Estimates, from a fitted model

For each compound: ML-estimated c-axis lattice constant [nm]; ML-estimated average volume per atom [Å³]
PdGa6Eu [P4/mmm, No. 123] = 0.79 18.8
CoCaGe [P4/nmm, No. 129] = 0.67 19.3
Ce2IF2 [P63/mmc, No. 194] = 1.30 24
AgSrOF [P4/nmm, No. 129] = 1.08 16.1
OsGa [P63/mmc, No. 194] = 0.51 14.1
Y1.92Gd0.08C [R-3m, No. 166] = 2.15 23
HPb4I0.92Ta0.08O4 [P4/n, No. 85] = 0.60 21
GaZn2As2 [P-3m1] = 0.96 20